Within ML-r2SCAN, B6Dy2Re (space group Pbam) is found to have a lowest plasmon of 19.8 eV.
AuIr3PtTa (space group C2/m) was studied in ML-r2SCAN, where its lowest plasmon equals 18.2 eV.
Within ML-r2SCAN+rVV10, Bi6MnPt4Sb6 (space group P-3m1) is found to have a lowest plasmon of 15.5 eV.
Ga20La3Pt3Sc3Y3 (space group Immm) was studied in ML-r2SCAN, where its lowest plasmon equals 14.1 eV.
Mg4TaY (space group F-43m) was studied in ML-r2SCAN, where its lowest plasmon equals 12.4 eV.
Within ML-r2SCAN+rVV10, PdTe6Zr2 (space group C2/m) is found to have a lowest plasmon of 17.2 eV.
Within ML-r2SCAN, Cu15MgAl4 (space group P4/mmm) is found to have a lowest plasmon of 14.8 eV.
Al2Au2Sn (space group Pm) was studied in ML-r2SCAN, where its lowest plasmon equals 14.2 eV.
Within ML-r2SCAN, GaNb14Pt (space group C2/c) is found to have a lowest plasmon of 17.2 eV.
Ag3Ca2Mg (space group P-3m1) was studied in ML-r2SCAN, where its lowest plasmon equals 8.8 eV.
Within ML-r2SCAN, B2FePt2 (space group Immm) is found to have a lowest plasmon of 21.2 eV.
Within ML-r2SCAN, Ta4NbV4 (space group I4/mmm) is found to have a lowest plasmon of 17.5 eV.
AuIrTeZn (space group C2/m) was studied in ML-r2SCAN, where its lowest plasmon equals 15.5 eV.
AsCoCr (space group P-62m) was studied in ML-r2SCAN, where its lowest plasmon equals 20.2 eV.
Within ML-r2SCAN, AsIrTa (space group Pnma) is found to have a lowest plasmon of 22.4 eV.
Within ML-r2SCAN, Ca3InNi7Sn (space group P21212) is found to have a lowest plasmon of 12.3 eV.
Within ML-r2SCAN, Ni3Au7 (space group C2/m) is found to have a lowest plasmon of 19.0 eV.
CdHf2N4Ti (space group Imma) was studied in ML-r2SCAN, where its lowest plasmon equals 8.7 eV.
Within ML-r2SCAN, B4CaFeHf5 (space group P-4m2) is found to have a lowest plasmon of 17.6 eV.
Ni2GeZn3 (space group C2221) was studied in ML-r2SCAN, where its lowest plasmon equals 15.4 eV.
In2NbPd2 (space group Pmmn) was studied in ML-r2SCAN, where its lowest plasmon equals 12.3 eV.
AlTiV6 (space group Amm2) was studied in ML-r2SCAN, where its lowest plasmon equals 17.9 eV.
NP3Ti4 (space group Pm-3m) was studied in ML-r2SCAN, where its lowest plasmon equals 19.3 eV.
Na16Mg2Zr3In3Cu3Ir3 (space group Cm) was studied in ML-r2SCAN, where its lowest plasmon equals 9.7 eV.